A fitted model's guesses

With ML-HSE06 + SOC, we obtain for the junction between MgTe0.9375S0.0625 and MgTe0.875S0.125 grown on CdTe(001) (remark: this method failed a lab check) a hole barrier from the first layer into the second of 0.0 eV. Calculations on amorphous Fe oxynitride with 14% N with ML-r2SCAN+rVV10 (remark: a learned potential made the glass) yield a Young's modulus of 107 GPa. With ML-r2SCAN+U+rVV10 and HSE06, we obtain for NaNiI3 (space group P63/mmc) an electronic permittivity of 4.4. With ML-HSE06 + SOC, we obtain for the junction between GaP0.75As0.25 and Al0.8125In0.1875As grown on ZnSe(001) (remark: this method failed a lab check) an electron barrier from the first layer into the second of 0.0 eV. With ML-r2SCAN with HSE06 band edges, we obtain for Si-site Nb in tetragonal BaMg3SiN4 (space group I41/a) (remark: further charges may be stable) a transition level above valence band (+1/0) of 3.1 eV. Calculations on tetragonal Mn2Fe3B2 (space group I41/amd) with ML-DFT (r2SCAN) yield a predicted band gap of 0.0 eV. Calculations on TiN(001) bonded to V-terminated V3Si(001) with ML-r2SCAN+rVV10 (remark: this method failed a lab check) yield a work of separation of 2.7 J/m². With ML-r2SCAN with HSE06 band edges, we obtain for an Y-site vacancy in orthorhombic Y3ScO6 (space group Cmc21) (in the growth that favours it most) (remark: further charges may be stable) a formation energy with Fermi level in mid gap of 1.8 eV.